Estimates for ideal, clean interfaces

At the ML-r2SCAN+rVV10 level, the KTaO3(110) (cubic perovskite structure)–Re(0001) interface (remark: this method failed a lab check: a work of adhesion's change between two substrates) shows a work of separation of 0.9 J/m².

According to ML-r2SCAN+rVV10, C2/c Pd5B2(100) on R-3 MgPdF6(0001) (remark: this method failed a lab check: work of separation) has a work of separation of 2.2 J/m².

According to ML-r2SCAN+rVV10, I4/mmm Ba2ZnN2(001) on R-3m Cs2O(10-14) has a work of separation of 0.8 J/m².

According to ML-r2SCAN+rVV10, ZrO2(001) [P4_2/nmc] covered by Nb5B6(010) [Cmmm] (remark: this method failed a lab check: work of separation) has a work of separation of 2.6 J/m².

At the ML-r2SCAN+rVV10 level, RbN3(001) [I4/mcm] covered by SrMg(100) [Pm-3m] (remark: this method failed a lab check: work of separation) shows a work of separation of 0.7 J/m².

According to ML-r2SCAN+rVV10, CuAlSe2(110) [I-42d] covered by NaI(110) [Fm-3m] has a work of separation of 0.4 J/m².

At the ML-r2SCAN+rVV10 level, YNi2(111) [Fd-3m] covered by Pb(100) [Fm-3m] shows a work of separation of 2.3 J/m².

According to ML-r2SCAN+rVV10, BaMg2Bi2(0001) [P-3m1] covered by Ni3Ge(111) [Pm-3m] (remark: this method failed a lab check: work of separation) has a work of separation of 1.9 J/m².